Machine-learning estimates, not calculations

- InGaZnO4 [P2/m], Na on In's site next to Si on In's site, an ordered alloy: ML-predicted HSE06 hybrid DFT Eb (energy released on pairing) for Na_In⁻² + Si_In⁺¹ → (Na_In-Si_In)⁻¹ 0.98 eV
- β-Ga2O3, Li at the Ga position complexed with Cu at the Ga position: estimated HSE06 hybrid DFT Eb (energy released on pairing) for Cu_Ga⁻² + Li_Ga⁻² → (Cu_Ga-Li_Ga)⁻⁴ -1.4 eV
- h-BN, Sr at the B position complexed with a N-on-B antisite defect: surrogate HSE06 hybrid DFT Eb (energy released on pairing) for N_B⁺¹ + Sr_B⁺¹ → (N_B-Sr_B)⁺² 1.53 eV
- ZnSe, Zr at the Zn position complexed with In at the Zn position: ML-HSE06 hybrid DFT Eb (energy released on pairing) for Fermi level at the valence band maximum -0.61 eV
- WS2 [P63/mmc], Cr diffusing interstitially, bulk 2H, q = +1: estimated r2SCAN meta-GGA migration barrier 1.02 eV
- ZrSiO4 [I41/amd], Sn diffusing interstitially, zircon-type, q = +4: estimated HSE06 hybrid DFT migration barrier 1.5 eV
- MoS2 [P63/mmc], Sb diffusing interstitially, bulk 2H, q = +1: ML-predicted HSE06 hybrid DFT migration barrier 0.95 eV
- HfZrO4 [Pc], K on Zr's site next to interstitial Na, an ordered alloy: ML-HSE06 hybrid DFT Eb (energy released on pairing) for K_Zr⁰ + Na_i⁺¹ → (K_Zr-Na_i)⁺¹ 0.38 eV
- 3C-SiC [F-43m], Cl on C's site next to Sb on C's site: ML-estimated HSE06 hybrid DFT Eb (energy released on pairing) for Cl_C⁺³ + Sb_C⁺¹ → (Cl_C-Sb_C)⁺⁴ -1.32 eV
- In2O3 [Ia-3], Sn diffusing interstitially, bixbyite, q = +2: ML-estimated HSE06 hybrid DFT migration barrier 1.24 eV
- Sc2O3 [Ia-3], Zr diffusing interstitially, bixbyite, q = +4: ML-r2SCAN meta-GGA migration barrier 2.38 eV
- diamond cubic Si [Fd-3m], Pd on Si's site next to Sb on Si's site: estimated HSE06 hybrid DFT Eb (energy released on pairing) for Pd_Si⁻¹ + Sb_Si⁺¹ + e⁻ → (Pd_Si-Sb_Si)⁻¹ 0.69 eV
- α-quartz SiO2, Y at the Si position complexed with Ag at the Si position: ML-estimated HSE06 hybrid DFT Eb (energy released on pairing) for Ag_Si⁰ + Y_Si⁺¹ → (Ag_Si-Y_Si)⁺¹ 2.1 eV
- diamond (C), vanadium interstitial defect complexed with a Cr interstitial defect: ML-estimated HSE06 hybrid DFT (remark: shallow levels aren't counted) Ec − ε(+2/+1) 3.59 eV
- zincblende Si0.5Ge0.5, H interstitial defect complexed with Mg at the Ge position, ordered alloy structure: ML-predicted HSE06 hybrid DFT Eb (energy released on pairing) for Mg_Ge⁻² + H_i⁺¹ → (Mg_Ge-H_i)⁻¹ 1.35 eV
- tetragonal GeO2, Ca at the Ge position complexed with Be at the Ge position: ML-predicted HSE06 hybrid DFT Eb (energy released on pairing) for Be_Ge⁰ + Ca_Ge⁰ → (Be_Ge-Ca_Ge)⁰ 1.98 eV
- InP, Zr diffusing interstitially, q = 0: ML-estimated HSE06 hybrid DFT migration barrier 1.42 eV
- HfSiO4 [I41/amd], Zn at the Hf position complexed with Mo at the Hf position: surrogate HSE06 hybrid DFT (remark: shallow levels aren't counted) ε(−1/−2) − Ev 3.88 eV
- ZnS [F-43m], Ta–vacancy pair moving on the Zn sublattice, zinc-blende, q = -2: surrogate r2SCAN meta-GGA migration barrier 1.59 eV
- CoSi2 [Fm-3m], Cu migration by the vacancy mechanism, fluorite-type, on Si's site, paired with a vacancy of Si: surrogate r2SCAN meta-GGA migration barrier 1.66 eV
- m-HfO2, In at the Hf position complexed with C at the Hf position: ML-estimated HSE06 hybrid DFT Eb (energy released on pairing) for C_Hf⁺² + In_Hf⁰ → (C_Hf-In_Hf)⁺² 1.05 eV
- AlN, Sc at the Al position complexed with K at the Al position: ML-estimated HSE06 hybrid DFT (remark: shallow levels aren't counted) ε(0/−1) − Ev 1.7 eV
- rutile TiO2 [P42/mnm], vanadium interstitial defect complexed with a N interstitial defect: estimated HSE06 hybrid DFT (remark: shallow levels aren't counted) ε(+1/0) − Ev 2.67 eV
- α-Al2O3 [R-3c], Cl interstitial defect complexed with Be at the Al position: estimated HSE06 hybrid DFT Eb (energy released on pairing) for Be_Al⁺¹ + Cl_i⁺¹ → (Be_Al-Cl_i)⁺² 1.46 eV
- GaP, Be at the Ga position complexed with Be at the Ga position: estimated HSE06 hybrid DFT Eb (energy released on pairing) for Fermi level in the middle of the gap -0.4 eV
- GaN, Zr diffusing interstitially, q = +3: estimated r2SCAN meta-GGA migration barrier 1.67 eV
- beta-Si3N4 [P63/m], C on Si's site next to Mn on Si's site: estimated HSE06 hybrid DFT Eb (energy released on pairing) for C_Si⁰ + Mn_Si⁰ → (C_Si-Mn_Si)⁰ 0.61 eV
- AlAs, Mn at the Al position complexed with Br at the As position: ML-predicted HSE06 hybrid DFT (remark: shallow levels aren't counted) ε(0/−1) − Ev 1.9 eV
- ZnO, C diffusing interstitially, q = 0: ML-r2SCAN meta-GGA migration barrier 1.48 eV
- TaLiO3 [R3c], Si diffusing interstitially, rhombohedral, q = +4: surrogate HSE06 hybrid DFT migration barrier 2.15 eV
- 2H-WSe2 [P63/mmc], Ca on W's site next to K on W's site: estimated HSE06 hybrid DFT Eb (energy released on pairing) for Fermi level in the middle of the gap 1.62 eV
- GaAs, Na interstitial defect complexed with Si at the As position: estimated HSE06 hybrid DFT Eb (energy released on pairing) for Si_As⁻¹ + Na_i⁺¹ → (Si_As-Na_i)⁰ 0.38 eV